Estimated by a model fitted to DFT

Within surrogate HSE06, the Ca-on-Hf substitution in the first coordination shell of C occupying one Hf site in monoclinic HfO2 in P21/c (remark: shallow levels aren't counted) is found to have a transition level above valence band (+2/+1) of 0.48 eV.